Surrogate-model predictions

cubic CdSe(100) covered by BaNb4O6(001); ML-predicted r2SCAN+rVV10 (remark: this method failed a lab check: work of separation); work of separation W_sep 1.15 J m-2
Mo(110) in contact with VC(110); ML-predicted r2SCAN+rVV10 (remark: this method has passed no lab check, and failed one on pairs that react); work of separation W_sep 5.42 J m-2